Every entry in this file is a machine-learned estimate of what the listed functional would return, not a calculated or measured result. Some random noise has been added.

Estimated segregation energy (final minus initial energy as the dopant leaves the semiconductor interior for the best interface site) for an interstitial lithium atom at the interface of Si(100) with an overlayer of a-Al2O3 (remark: an idealized interface; a learned potential made the glass) (ML-estimated r²SCAN): about -1.3 eV.
With ML-estimated HSE, the complex binding energy (positive means attraction) for neutral defects for a complex of a substitutional arsenic impurity and niobium at an interstitial site in diamond cubic silicon (No. 227) is 0.74 eV.
Modelling one nitrogen atom in an interstitial position in the interfacial region of MgIn/Si(100) (remark: an idealized interface) with ML-estimated r²SCAN, one finds that the dopant segregation energy is -3.0 eV.
Turning to an overlayer of CuAu(101) on rock salt-type NaF(001) with carbon impurities at 2.4e14 cm⁻² at the buried interface (remark: this method failed a lab check: a work of adhesion's change between two substrates), the ML-estimated r²SCAN+rVV10 relaxed separation work (lower of the values for leaving the impurity on the film or on the substrate) amounts to 0.3 J/m^2.
Based on ML-estimated HSE, the E_bind (neutral pair from neutral constituents, positive = bound) for the Cd-C pair (Cd(Zr)–C(i)) in ordered Hf0.5Zr0.5O2 (Pc, No. 7, ordered arrangement of the alloy atoms) is estimated at about 3.0 eV.
Entry for a defect pair of a niobium-for-zinc substitution and a hafnium interstitial defect (Nb_Zn–Hfᵢ) in zinc telluride (ZnTe): ML-estimated HSE binding energy (neutral defects, positive means attraction) = 1.6 eV.
This section concerns In(101) bonded to rock salt-type ZrC(001) with nitrogen at a dose of 5.4e14 cm^-2 in between (remark: this method has passed no lab check, and failed one on pairs that react), whose relaxed work of separation in ML-estimated r²SCAN+rVV10 is about 1.0 J/m^2.
Estimated impurity-modified work of separation for the V(110)/fluorite-type PbF2(111) stack with boron at 4.4 atoms per nm² between the layers (remark: not checked against measurements) (ML-estimated r²SCAN): 1.5 J/m^2.
